Estimates, from a fitted model

For each compound: ML-estimated volume resistivity [μΩ cm]; ML-estimated melting point T_m [K]
BaSc0.06Co1.94Al9 | 16.7, 1421
Na2Ag0.75Au0.25 | 12.1, 556
GdNi3C | 111, 1546
BaEuSn3 | 106, 1253
CeGa3Fe | 98, 1303
GdPt3Sn (P4mm) | 89, 1720
MnNi1.575Co0.175As | 153, 1252
GdRhN | 136, 1925
Ge6Ir6Tb | 143, 1749
Er(ZnSi)2 | 35.5, 1321
Yb3CrNi2 | 63, 1013
PtMg | 4.36, 1973
MgGeAu | 17.5, 1067
CeZn1.08In2.92Pt (Cmcm) | 36.0, 1318
LaPbPd | 97, 1445
Sc2CrSbP2 | 122, 1642
Sr3BaO | 82, 1127
RhAuSi | 32.8, 1373
Ti3CoGa2Pd | 85, 1470
Li2SrYb2C2 | 105, 1191
Os1.02O0.087Mo0.783Ni0.11As | 278, 1747
PrCrGa3 | 88, 1383
Mg3Cr2Cu9As7 | 126, 1153
Hf3Tl | 77, 2071
VZn22 | 18.7, 831
Mn3Y2Sn5 | 155, 1251
Ce2Sn8Zn | 51, 1088
Al2Mo3O | 148, 1858
Ti2.11Zr0.89GeSi2 | 48.8, 2114
HoGa2Fe2C | 158, 1463
NdRu4Pt12 | 51, 1845
HoIn5Y | 21.8, 1367